Surrogate-model predictions

Calculations on Fm-3m ZrN(100) on Pm-3m Ni3Ge(111) with ML-r2SCAN+rVV10 yield an ideal work of separation (W_sep) of 2.66 J m⁻².
Calculations on hexagonal K3Sb(0001) with a cubic GaP(110) overlayer with ML-r2SCAN+rVV10 yield an ideal work of separation (W_sep) of 0.65 J m⁻².
Calculations on cubic BaO(100) with a tetragonal CoPt(100) overlayer with ML-r2SCAN+rVV10 (remark: this method failed a lab check: work of separation) yield an ideal work of separation (W_sep) of 1.18 J m⁻².
With ML-r2SCAN+rVV10, we obtain for cubic Ca2Ta2O7(100) with an orthorhombic NiGe(001) overlayer (remark: this method failed a lab check: work of separation) an ideal work of separation (W_sep) of 0.79 J m⁻².
Calculations on tetragonal NbGa3(001) with a cubic AuZn(110) overlayer with ML-r2SCAN+rVV10 yield an ideal work of separation (W_sep) of 2.65 J m⁻².
Calculations on cubic HfPdSn(100) with a cubic LiBr(100) overlayer with ML-r2SCAN+rVV10 yield an ideal work of separation (W_sep) of 0.56 J m⁻².
With ML-r2SCAN+rVV10, we obtain for P42/ncm AuI(001) on F-43m ScPtSb(110) an ideal work of separation (W_sep) of 0.71 J m⁻².
Calculations on rhombohedral CsGeI3(11-20) with a cubic InP(110) overlayer with ML-r2SCAN+rVV10 yield an ideal work of separation (W_sep) of 0.33 J m⁻².
Calculations on cubic PdCu3(111) with a cubic Ag(100) overlayer with ML-r2SCAN+rVV10 yield an ideal work of separation (W_sep) of 2.62 J m⁻².
With ML-r2SCAN+rVV10, we obtain for monoclinic InNbO4(010) with an orthorhombic TaB(010) overlayer (remark: this method failed a lab check: work of separation) an ideal work of separation (W_sep) of 3.29 J m⁻².
With ML-r2SCAN+rVV10, we obtain for tetragonal NbIr(100) with a cubic ZrIr3(100) overlayer an ideal work of separation (W_sep) of 5.57 J m⁻².
Calculations on hexagonal Os(10-10) with an orthorhombic IrGe(001) overlayer with ML-r2SCAN+rVV10 yield an ideal work of separation (W_sep) of 4.03 J m⁻².
Calculations on I4/mcm Zr2Ni(110) on P-1 CaGe2O5(010) with ML-r2SCAN+rVV10 (remark: this method failed a lab check: work of separation) yield an ideal work of separation (W_sep) of 2.91 J m⁻².
Calculations on Be(0001) deposited on Sc2Si2O7(110) with ML-r2SCAN+rVV10 (remark: this method failed a lab check: a work of adhesion's change between two substrates) yield a separation work of 0.78 J m⁻².
With ML-r2SCAN+rVV10, we obtain for P63/mmc V2GaC(0001) on Pbcn FeAl3Si2(001) an ideal work of separation (W_sep) of 4.16 J m⁻².
With ML-r2SCAN+rVV10, we obtain for cubic Pd(111) with a tetragonal NbTe4(110) overlayer an ideal work of separation (W_sep) of 1.7 J m⁻².
With ML-r2SCAN+rVV10, we obtain for P42/nmc Nb4O5(201) on R-3m RbLaO2(0001) (remark: this method failed a lab check: work of separation) an ideal work of separation (W_sep) of 0.34 J m⁻².
Calculations on Pnnm CuSe2(001) on R-3m NaLuS2(10-14) with ML-r2SCAN+rVV10 (remark: this method failed a lab check: work of separation) yield an ideal work of separation (W_sep) of 0.46 J m⁻².
Calculations on Pnma CaZrO3(100) on Pca21 CoAsS(010) with ML-r2SCAN+rVV10 yield an ideal work of separation (W_sep) of 1.12 J m⁻².
With ML-r2SCAN+rVV10, we obtain for P4/nmm BaHBr(001) on F-43m ZnSe(100) an ideal work of separation (W_sep) of 0.24 J m⁻².
With ML-r2SCAN+rVV10, we obtain for cubic Cs2TeCl6(100) with a cubic Cu(100) overlayer (remark: this method failed a lab check: work of separation) an ideal work of separation (W_sep) of 0.35 J m⁻².
Calculations on hexagonal Mo2GaC(0001) with a cubic Mo(110) overlayer with ML-r2SCAN+rVV10 yield an ideal work of separation (W_sep) of 5.77 J m⁻².
With ML-r2SCAN+rVV10, we obtain for tetragonal Ba2ZrS4(110) with a tetragonal TaAs(103) overlayer (remark: this method failed a lab check: work of separation) an ideal work of separation (W_sep) of 0.78 J m⁻².
Calculations on orthorhombic Ni2Ge(001) with a cubic La(100) overlayer with ML-r2SCAN+rVV10 yield an ideal work of separation (W_sep) of 3.53 J m⁻².